Machine-learning estimates, not calculations

| crystal | method | remark | work of separation [J/m²] |
|---|---|---|---|
| film of SiC2N4(100) on CdO(100) | surrogate r2SCAN+rVV10 | - | 1.29 |
| Ag(111) on C-ended Ti3AlC(111) (antiperovskite structure) | surrogate r2SCAN+rVV10 | this method has passed no lab check, and failed one on pairs that react | 2.31 |
| film of NbSi2(0001) on Zr3O(0001) | surrogate r2SCAN+rVV10 | - | 4.29 |
| film of ThRh3(100) on ThNi2(0001) | surrogate r2SCAN+rVV10 | - | 4.6 |